# Estimates from a network trained on simulations for known or invented materials

Calculations on Sr0.5Pb0.5SnO3/SrHf0.25Sn0.75O3 on SrHfO3(001) with an ML model of a dielectric-dependent hybrid + spin-orbit coupling (remark: this method failed a lab check) yield a conduction band offset ΔEc (positive if lower in Sr0.5Pb0.5SnO3) of 1.01 eV.
With an ML model of a dielectric-dependent hybrid + spin-orbit coupling, we obtain for the KxAg1−xSbO3 (x = 0.5)/calcium hafnate heterojunction (substrate: CaZrO3(001)) (remark: this method failed a lab check) a conduction band offset ΔEc (positive if lower in K0.5Ag0.5SbO3) of 3.95 eV.